A fitted model's guesses for known or invented materials

interface of In0.9375Al0.0625As with AlAs0.25Sb0.75, coherently strained to (001)-oriented Hg0.125Mg0.875Se; ML-HSE06 with spin–orbit coupling (remark: this method failed a lab check); CBM of AlAs0.25Sb0.75 relative to In0.9375Al0.0625As: 1.05 eV
interface of GaAs with In0.375Ga0.625As0.5625P0.4375, coherently strained to (001)-oriented GaP; ML-HSE06 with spin–orbit coupling (remark: this method failed a lab check); CBM of In0.375Ga0.625As0.5625P0.4375 relative to GaAs: -0.17 eV
interface of GaAs0.875P0.125 with AlSb, coherently strained to (001)-oriented Al0.875Ga0.125P; ML-HSE06 with spin–orbit coupling (remark: this method failed a lab check); CBM of AlSb relative to GaAs0.875P0.125: -0.52 eV
Si0.15625Ge0.84375/Si on Si0.40625Ge0.59375(001); ML-HSE06 with spin–orbit coupling (remark: this method failed a lab check); CBM of Si relative to Si0.15625Ge0.84375: -0.70 eV
In0.6875Al0.125Ga0.1875As0.875Sb0.125/Al0.8125Ga0.1875As0.3125Sb0.6875 on In0.0625Ga0.9375Sb(001); ML-HSE06 with spin–orbit coupling (remark: this method failed a lab check); CBM of Al0.8125Ga0.1875As0.3125Sb0.6875 relative to In0.6875Al0.125Ga0.1875As0.875Sb0.125: 1.03 eV
interface of In0.5Ga0.5P with In0.375Al0.1875Ga0.4375As0.5P0.5, coherently strained to (001)-oriented InP; ML-HSE06 with spin–orbit coupling (remark: this method failed a lab check); CBM of In0.375Al0.1875Ga0.4375As0.5P0.5 relative to In0.5Ga0.5P: -0.02 eV
Al0.1875Ga0.8125Sb/GaAs0.3125Sb0.6875 on In0.5Al0.5As(001); ML-HSE06 with spin–orbit coupling (remark: this method failed a lab check); CBM of GaAs0.3125Sb0.6875 relative to Al0.1875Ga0.8125Sb: -0.29 eV
interface of GaAs with Si0.09375Ge0.90625, coherently strained to (001)-oriented GaAs; ML-HSE06 with spin–orbit coupling (remark: this method failed a lab check); CBM of Si0.09375Ge0.90625 relative to GaAs: 0.01 eV
interface of CdTe with Hg0.625Mg0.375Te, coherently strained to (001)-oriented CdTe; ML-HSE06 with spin–orbit coupling (remark: this method failed a lab check); CBM of Hg0.625Mg0.375Te relative to CdTe: -0.42 eV
interface of Al0.375Ga0.625N with In0.3125Al0.6875N, coherently strained to (10−10)-oriented Al0.1875Ga0.8125N; ML-HSE06 with spin–orbit coupling (remark: this method failed a lab check); CBM of In0.3125Al0.6875N relative to Al0.375Ga0.625N: -0.62 eV
interface of GaAs with Hg0.0625Mg0.9375S, coherently strained to (001)-oriented CdSe; ML-HSE06 with spin–orbit coupling (remark: this method failed a lab check); CBM of Hg0.0625Mg0.9375S relative to GaAs: 0.69 eV
interface of In0.5625Al0.4375As0.125P0.875 with GaAs0.75Sb0.25, coherently strained to (110)-oriented GaAs; ML-HSE06 with spin–orbit coupling (remark: this method failed a lab check); CBM of GaAs0.75Sb0.25 relative to In0.5625Al0.4375As0.125P0.875: -0.07 eV
Zn0.25Cd0.375Mg0.375S/In0.25Al0.75As on InP(110); ML-HSE06 with spin–orbit coupling (remark: this method failed a lab check); CBM of In0.25Al0.75As relative to Zn0.25Cd0.375Mg0.375S: 0.48 eV
interface of Si0.9375Sn0.0625 with Si0.15625Ge0.84375, coherently strained to (110)-oriented Si0.75Ge0.25; ML-HSE06 with spin–orbit coupling (remark: this method failed a lab check); CBM of Si0.15625Ge0.84375 relative to Si0.9375Sn0.0625: 0.26 eV
interface of Si0.375Ge0.625 with Hg0.375Zn0.625S, coherently strained to (110)-oriented GaAs; ML-HSE06 with spin–orbit coupling (remark: this method failed a lab check); CBM of Hg0.375Zn0.625S relative to Si0.375Ge0.625: -0.51 eV
interface of Al0.125Ga0.875N with In0.1875Ga0.8125N, coherently strained to (0001)-oriented AlN; ML-HSE06 with spin–orbit coupling (remark: this method failed a lab check); CBM of In0.1875Ga0.8125N relative to Al0.125Ga0.875N: -0.74 eV
interface of InAs0.875Sb0.125 with In0.0625Ga0.9375As0.4375Sb0.5625, coherently strained to (001)-oriented In0.375Al0.625As; ML-HSE06 with spin–orbit coupling (remark: this method failed a lab check); CBM of In0.0625Ga0.9375As0.4375Sb0.5625 relative to InAs0.875Sb0.125: 0.67 eV
interface of In0.625Al0.0625Ga0.3125As with In0.125Al0.875As0.6875Sb0.3125, coherently strained to (001)-oriented InP; ML-HSE06 with spin–orbit coupling (remark: this method failed a lab check); CBM of In0.125Al0.875As0.6875Sb0.3125 relative to In0.625Al0.0625Ga0.3125As: 0.91 eV
interface of ZnS0.3125Te0.6875 with InAs0.75Sb0.25, coherently strained to (110)-oriented GaAs; ML-HSE06 with spin–orbit coupling (remark: this method failed a lab check); CBM of InAs0.75Sb0.25 relative to ZnS0.3125Te0.6875: -1.03 eV
interface of In0.125Al0.0625Ga0.8125As0.75Sb0.25 with InP, coherently strained to (110)-oriented GaAs0.375Sb0.625; ML-HSE06 with spin–orbit coupling (remark: this method failed a lab check); CBM of InP relative to In0.125Al0.0625Ga0.8125As0.75Sb0.25: 0.11 eV
interface of AlP0.875Sb0.125 with Al0.4375Ga0.5625As, coherently strained to (001)-oriented AlP; ML-HSE06 with spin–orbit coupling (remark: this method failed a lab check); CBM of Al0.4375Ga0.5625As relative to AlP0.875Sb0.125: 0.51 eV
In0.375Ga0.625As/MgSe0.4375Te0.5625 on Zn0.375Cd0.25Mg0.375Se(001); ML-HSE06 with spin–orbit coupling (remark: this method failed a lab check); CBM of MgSe0.4375Te0.5625 relative to In0.375Ga0.625As: 1.19 eV
interface of GaP0.125Sb0.875 with Al0.625Ga0.375Sb, coherently strained to (001)-oriented InAs; ML-HSE06 with spin–orbit coupling (remark: this method failed a lab check); CBM of Al0.625Ga0.375Sb relative to GaP0.125Sb0.875: 0.51 eV
interface of InAs with Al0.875Ga0.125Sb, coherently strained to (001)-oriented ZnTe; ML-HSE06 with spin–orbit coupling (remark: this method failed a lab check); CBM of Al0.875Ga0.125Sb relative to InAs: 1.37 eV